V2W3O14 (space group P2/c) | ML-r2SCAN+U (remark: without LO-TO splitting) | highest Γ-point phonon frequency 1076 1/cm
KSrCu2Te4 (space group I4mm) | ML-r2SCAN+rVV10 | estimated Eg 0.00 eV